Machine-learning estimates for real and hypothetical materials (not calculations).

[ML-DFT-r2SCAN] Fe2Ge2O7 (#92), Ge–Fe exchange defect, charge: 0: E_f (close antisite pair) = 1.3 eV
[ML-DFT-r2SCAN] VZn2SiGeAs2P (#160), Zn–Si exchange defect, charge: 0: E_f (close antisite pair) = 0.4 eV
[ML-DFT-r2SCAN] Mg3Ag2Ga9 (#71), Ga–Ag exchange defect, charge: 0: E_f (close antisite pair) = 0.1 eV
[ML-DFT-r2SCAN] Sc2BC2 (#139), C–B exchange defect, charge: 0: E_f (close antisite pair) = 1.7 eV
[ML-DFT-r2SCAN] Ca2SrCu3F14 (C2/c), Ca and Sr on each other's sites, charge: 0: E_f (close antisite pair) = 0.3 eV
[ML-DFT-r2SCAN] Na2ZnSi3Te4S4 (#87), Na–Zn exchange defect, charge: 0: E_f (close antisite pair) = 1.3 eV
[ML-DFT-r2SCAN] Zr2MnNiAs2O2 (P-4m2), Ni and Mn on each other's sites, charge: 0: E_f (close antisite pair) = 0.2 eV
[ML-r2SCAN+rVV10] Nb2CS2 (#164), C–S exchange defect, charge: 0: E_f (close antisite pair) = 4.2 eV
[ML-DFT-r2SCAN] Nb8As2PC4S (#160), C–As exchange defect, charge: 0: E_f (close antisite pair) = 2.9 eV
[ML-DFT-r2SCAN] Ba2Au3Ga5 (#72), Au–Ga exchange defect, charge: 0: E_f (close antisite pair) = 0.1 eV
[ML-DFT-r2SCAN] ScMoB3 (P21/m), Sc and Mo on each other's sites, charge: 0: E_f (close antisite pair) = 1.4 eV
[ML-r2SCAN+U] TiO(CO3) (#19), Ti–C exchange defect, charge: 0: E_f (close antisite pair) = 2.0 eV
[ML-DFT-r2SCAN] Si2IAs (#122), As–Si exchange defect, charge: 0: E_f (close antisite pair) = 1.1 eV
[ML-DFT-r2SCAN] BaCPoO5 (Pbca), Ba and Po on each other's sites, charge: 0: E_f (close antisite pair) = 2.0 eV
[ML-r2SCAN+rVV10] Ca3Al2P4 (#58), Ca–Al exchange defect, charge: 0: E_f (close antisite pair) = 2.6 eV
[ML-DFT-r2SCAN] Dy2Ni3Si5 (#72), Ni–Si exchange defect, charge: 0: E_f (close antisite pair) = 1.2 eV
[ML-DFT-r2SCAN] WFe (#194), W–Fe exchange defect, charge: 0: E_f (close antisite pair) = 0.9 eV
[ML-DFT-r2SCAN] Nb2B2C (#166), B–Nb exchange defect, charge: 0: E_f (close antisite pair) = 10.0 eV
[ML-DFT-r2SCAN] CaLa2S4 (#62), Ca–La exchange defect, charge: 0: E_f (close antisite pair) = 0.5 eV
[ML-DFT-r2SCAN] NiRh3 (#166), Ni–Rh exchange defect, charge: 0: E_f (close antisite pair) = -0.1 eV
[ML-DFT-r2SCAN] HgPb2Bi2 (I4/mmm), Pb and Hg on each other's sites, charge: 0: E_f (close antisite pair) = 0.2 eV
[ML-r2SCAN+rVV10] PtO2 (#164), Pt–O exchange defect, charge: 0: E_f (close antisite pair) = 7.7 eV
[ML-DFT-r2SCAN] Ag17Pd4Pt2 (#123), Pt–Pd exchange defect, charge: 0: E_f (close antisite pair) = -0.1 eV
[ML-DFT-r2SCAN] La6Co2Ag (#71), Ag–Co exchange defect, charge: 0: E_f (close antisite pair) = 0.2 eV